Estimates, from a fitted model

# ML-estimated formation enthalpy [eV atom⁻¹]; ML-estimated characteristic Debye temperature [kelvins]
Tl<sub>2</sub>Cr<sub>3</sub>TeBr<sub>15</sub>: -0.8 140
Ru5Sb3: -0.13 310
AlCr<sub>3</sub>: -0.15 580
RbYF4: -4.0 310
monoclinic erbium oxide fluoride (No. 14): -4.2 400
Ca<sub>2</sub>HgP<sub>2</sub>: -0.9 280
NaTlF4: -2.3 260
cubic S<sub>13</sub>Sm (No. 226): -0.39 200
Sr<sub>2</sub>Ir<sub>3</sub>O<sub>8</sub>: -1.7 320
NaIrF<sub>5</sub>: -2.0 230
MgTi<sub>4</sub>N<sub>6</sub>: -1.6 750
RuSn<sub>4</sub>: -0.17 260
sulfur(IV) chloride: -0.30 150
Co<sub>5</sub>Al<sub>3</sub>O<sub>12</sub>: -2.1 680
Y<sub>2</sub>Fe<sub>2</sub>S<sub>2</sub>O<sub>11</sub>: -2.4 450
C2/m Br5Mo: -0.56 130